According to ML-hybrid DFT (HSE06), YCo2AlC [Cmcm] has a predicted band gap of 0.00 eV.
According to ML-DFT (r2SCAN), Ca3YMn4Co4Si8 [R-3m] has a bulk elastic modulus of 93 GPa.
At the ML-r²SCAN+rVV10 with HSE06 band edges level, Co(0001) deposited on TiO2-terminated SrTiO₃(001) (cubic perovskite structure) shows an electron Schottky barrier of 0.35 eV.
According to ML-DFT (r2SCAN), Mn23Zr3C3 [R-3] has an enthalpy of formation of -0.05 eV/atom.
At the ML-DFT (r2SCAN) level, Tl solute in W at 550 K shows a free energy of grain boundary segregation of -1.90 eV.
According to ML-r²SCAN+rVV10, PbTl₃I₅ [#19] (temperature: 300) has an isotopically pure average lattice thermal conductivity at 300 K (r2SCAN, BTE) of 0.253 W/(m·K).
At the ML-r²SCAN+U level, a (0001)-oriented Sm₂O₃ surface [#167] (remark: 4f levels left out) shows a valence band maximum below the vacuum level of 4.29 eV.
At the ML-r²SCAN+rVV10 level, a-(Al₂O₃)₀.₅₆₉(B₂O₃)₀.₁₅₅(SiO₂)₀.₂₇₆ (remark: a learned potential made the glass) shows a mass per unit volume of 2.80 g/cc.
According to ML-r²SCAN+U, MnBi₃O₆ [#44] has a hole eff. mass of 3.6 m₀.
At the ML-r²SCAN+rVV10 level, a (120)-oriented MoHf₄Te₄ surface [#87] shows a work function of 3.50 eV.
According to ML-r²SCAN+rVV10 with HSE06 band edges, the tetragonal AgAlS₂(101)/rock-salt LiF(100) heterojunction has a barrier height for holes going from AgAlS₂ to LiF of 4.79 eV.
At the ML-DFT (r2SCAN) level, SnRu3C [Pm-3m] shows a resistivity ρ at 300 K of 21.1 uOhm cm.
According to ML-DFT (r2SCAN), Ti₂AlAgO₆ [#4] has a bulk elastic modulus of 147 GPa.
At the ML-DFT (r2SCAN) level, a (031)-oriented IrNi₂ surface [#71] shows a surface energy of 2.27 J/m2.
At the ML-r²SCAN+rVV10 level, Fd-3m C(111) on Fm-3m PbTe(100) (remark: this method failed a lab check) shows a work per unit area to separate the interface into two free surfaces of 1.98 J/m2.
At the ML-DFT (r2SCAN) level, an O interstitial in MnO₂ [#154] (remark: further charges may be stable) shows a donor level (0/+1) above Ev of 1.23 eV.
At the ML-DD-RSH-CAM level, a substitutional N impurity at the Sb site in Sn₂K₃GeSb₃ [#166] (remark: further charges may be stable) shows an acceptor level (−1/0) above Ev of 0.65 eV.
According to ML-r²SCAN with HSE06 band edges, a Pb vacancy in Cr₂PbK₂O₈ [#166] (in the growth that favours it most) (remark: further charges may be stable) has an energy of defect formation with the Fermi level at the gap centre of 2.00 eV.
At the ML-DFT (r2SCAN) level, NbFrTeS₃O₃ [#4] shows an enthalpy of formation of -1.52 eV/atom.
According to ML-DFT (r2SCAN), a (121)-oriented Ta₃C₂N surface [#71] has a surface energy of 1.67 J/m2.
At the ML-GW (G₀W₀@HSE06) level, SrCuInS3 [Cmcm] shows a predicted band gap of 1.70 eV.
At the ML-r²SCAN+rVV10 level, 1L-WSi₂N₄ contacted by RhTe₂ shows an unrelaxed W_sep of 0.29 J/m2.
According to ML-DFT (r2SCAN), a (021)-oriented Sn₂Mn₅ surface [#72] has a surface energy of 1.06 J/m2.
According to ML-DFT (r2SCAN), a film of AgTi on a-ZrO₂ (remark: a learned potential made the glass; this method failed a lab check) has an effective work function (EWF) of 3.78 eV.
According to ML-hybrid DFT (HSE06), a (010)-oriented ZnCaBaP₂ surface [#36] (from the bulk band edges) has a valence band maximum below the vacuum level of 2.56 eV.
According to ML-r²SCAN with HSE06 band edges, a S interstitial in SnLiCsS₂ [#12] (in the growth that favours it most) (remark: further charges may be stable) has an energy of defect formation with the Fermi level at the gap centre of 0.99 eV.
According to ML-r²SCAN+rVV10, Li6Zn5SnSb4 [P1] has a bulk elastic modulus of 47.3 GPa.
At the ML-r²SCAN+rVV10 level, a-(K₂O)₀.₃₇₉(GeO₂)₀.₃₅₉(WO₃)₀.₁₃₈(SnO₂)₀.₁₂₄ (remark: a learned potential made the glass) shows a mass per unit volume of 3.97 g/cc.
At the ML-DFT (r2SCAN) level, Y6AuAl5 [Immm] shows an enthalpy of formation of -0.51 eV/atom.
According to ML-DFT (r2SCAN), Rh₆ZrSb [#29] has a G of 98 GPa.
At the ML-hybrid DFT (HSE06) level, a (101)-oriented NbSrF₆ surface [#2] (from the bulk band edges) shows a valence band maximum below the vacuum level of 5.74 eV.
According to ML-r²SCAN+rVV10 with HSE06 band edges, 1L-SnSe contacted by CoSi₂(111) (remark: this method failed a lab check) has an electron Schottky barrier of 1.02 eV.